{"compound": "junction between InAs and InAsP (P fraction 0.875), pseudomorphic on InAs(110)", "method": "ML-HSE06+SOC", "remark": "this method failed a lab check", "electron barrier from the first layer into the second [eV]": 0.25}
{"compound": "junction between AlAsP (P fraction 0.125) and InAlAs (In fraction 0.3125), pseudomorphic on InP(001)", "method": "ML-HSE06+SOC", "remark": "this method failed a lab check", "electron barrier from the first layer into the second [eV]": 0.25}
{"compound": "junction between SiGe (Ge fraction 0.1875) and SiGe (Ge fraction 0.5), pseudomorphic on Si(001)", "method": "ML-HSE06+SOC", "remark": "this method failed a lab check", "electron barrier from the first layer into the second [eV]": 0.12}
{"compound": "junction between HgCdS (Hg fraction 0.6875) and Al0.75Ga0.25As0.0625Sb0.9375, pseudomorphic on In0.5625Ga0.4375As(001)", "method": "ML-HSE06+SOC", "remark": "this method failed a lab check", "electron barrier from the first layer into the second [eV]": 1.42}
{"compound": "junction between InAsSb (Sb fraction 0.0625) and InSb, pseudomorphic on In0.5Al0.5As0.625Sb0.375(001)", "method": "ML-HSE06+SOC", "remark": "this method failed a lab check", "electron barrier from the first layer into the second [eV]": 0.75}
{"compound": "junction between GaSb and In0.5Al0.5As0.5625Sb0.4375, pseudomorphic on GaP0.125Sb0.875(001)", "method": "ML-HSE06+SOC", "remark": "this method failed a lab check", "electron barrier from the first layer into the second [eV]": -0.16}
{"compound": "junction between HgMgS (Hg fraction 0.25) and In0.0625Al0.9375As0.6875P0.3125, pseudomorphic on GaAs(001)", "method": "ML-HSE06+SOC", "remark": "this method failed a lab check", "electron barrier from the first layer into the second [eV]": 0.41}
{"compound": "junction between CdMgSe (Cd fraction 0.8125) and GaSb, pseudomorphic on GaSb(001)", "method": "ML-HSE06+SOC", "remark": "this method failed a lab check", "electron barrier from the first layer into the second [eV]": 0.47}